Estimated by a model fitted to DFT

Formula & Symmetry & Case & Method & Remark & Result \\
\hline
wurtzite GaN & P6$_{3}$mc & Li$_{i}$–Li$_{i}$ & ML-predicted HSE06 hybrid DFT & - & E$_{b}$ for Li$_{i}^{+1}$ + Li$_{i}^{+1}$ → (Li$_{i}$–Li$_{i}$)$^{+2}$ (energy released on pairing) -0.29 eV \\
diamond cubic Si & - & Au$_{Si}$–Sc$_{Si}$ & ML-estimated HSE06 hybrid DFT & shallow levels aren't counted & transition level ε(+1/0) measured from the VBM 0.12 eV \\
4H-SiC & - & Al$_{C}$–Al$_{Si}$ & ML-estimated HSE06 hybrid DFT & shallow levels aren't counted & transition level ε(−1/−2) measured from the VBM 2.43 eV \\
MgO & Fm-3m & Ge on Mg's site next to Sc on Mg's site & ML-estimated HSE06 hybrid DFT & - & E$_{b}$ for Ge$_{Mg}^{0}$ + Sc$_{Mg}^{+1}$ → (Ge$_{Mg}$–Sc$_{Mg}$)$^{+1}$ (energy released on pairing) 0.16 eV \\